Learned estimates of DFT results for materials that may not exist (not simulated directly)

Si0.81Ca0.19O1.185N0.416 glass / ML-r2SCAN (remark: a learned potential made the glass) / formation energy: -2.46 eV/atom
Sb14Se86 glass / ML-r2SCAN+D3 (remark: a learned potential made the glass) / formation energy: 0.03 eV/atom
34.6Y2O3–22.8Al2O3–42.5SiO2 glass (mol%) / ML-r2SCAN (remark: a learned potential made the glass) / formation energy: -3.39 eV/atom
amorphous Si79Mg21 oxynitride with 23% N / ML-r2SCAN (remark: a learned potential made the glass) / formation energy: -2.42 eV/atom
37.7Al2O3–44.9SiO2–7.2Sc2O3–10.1MgO glass (mol%) / ML-r2SCAN (remark: a learned potential made the glass) / formation energy: -3.10 eV/atom
As24Al17S40Se19 glass / ML-r2SCAN+D3 (remark: a learned potential made the glass) / formation energy: -0.41 eV/atom
Sb29Ge20Si5S46 glass / ML-r2SCAN+D3 (remark: a learned potential made the glass) / formation energy: -0.19 eV/atom
71SiO2–23.2Al2O3–5.8Y2O3 glass (mol%) / ML-r2SCAN (remark: a learned potential made the glass) / formation energy: -3.06 eV/atom
Ga10Si4S65Te21 glass / ML-r2SCAN+D3 (remark: a learned potential made the glass) / formation energy: -0.17 eV/atom
Si0.86Ta0.14O1.307N0.508 glass / ML-r2SCAN (remark: a learned potential made the glass) / formation energy: -2.28 eV/atom
Si67Ge7Se26 glass / ML-r2SCAN+D3 (remark: a learned potential made the glass) / formation energy: -0.25 eV/atom
Y0.51Si0.4Al0.09O1.074N0.418 glass / ML-r2SCAN (remark: a learned potential made the glass) / formation energy: -2.84 eV/atom
54Ga2O3–35Y2O3–11Ta2O5 glass (mol%) / ML-r2SCAN (remark: a learned potential made the glass) / formation energy: -2.85 eV/atom
S37Ge6Se57 glass / ML-r2SCAN+D3 (remark: a learned potential made the glass) / formation energy: 0.04 eV/atom
amorphous Al47Si37Ta16 oxide / ML-r2SCAN (remark: a learned potential made the glass) / formation energy: -2.99 eV/atom
81.7SiO2–13Sc2O3–5.3La2O3 glass (mol%) / ML-r2SCAN (remark: a learned potential made the glass) / formation energy: -3.14 eV/atom